Learned estimates of DFT results for possibly hypothetical materials (not first-principles results).

iron silver selenide FeAg7Se5 (space group Pca21, #29), calculated at 300 K by ML-r²SCAN → frequency below which phonons contribute 50% of κL 20.8 1/cm
IrAsO4 (space group P21/c, #14) by ML-HSE06 → reflectance R (hν < Eg) 0.160
intermetallic VPd3Zn2 (space group P4/mmm, #123) by ML-r²SCAN → predicted Eg (with SOC) 0.00 eV
Sm5Th3Sb8 (space group R-3m) by ML-PBEsol → mass density 8.29 g/cm^3